W3H5Te5 [P2_1/c, No. 14] by ML-HSE06 => estimated minimum direct band gap 1.14 eV